crystal	symmetry	method	mean imaginary part of the interband dielectric function from 800 to 2500 nm
Ge3Pt4Y2Zn	No. 115	ML-r2SCAN	33.0
CaEu3S8	No. 160	ML-r2SCAN	4.8
Al9HfY2	No. 123	ML-r2SCAN	25.7
Au4BiHf2Mg	No. 166	ML-r2SCAN	41.7
Ba2Ir6SnSb	C2/m	ML-r2SCAN	32.1
GdNi7Rh17Sr7	No. 166	ML-r2SCAN	54.5
Al3CuRh2	No. 123	ML-r2SCAN	35.3
Ca3O4Sn3	No. 166	ML-r2SCAN	6.6
Sc40Si15Te12P5Se8	Pmn21	ML-r2SCAN	14.0
CaCuMnP2	No. 119	ML-r2SCAN	12.5
Ca7La7Pd5Pt	No. 129	ML-r2SCAN	35.5
CaSc2Al9	R-3m	ML-r2SCAN	61.9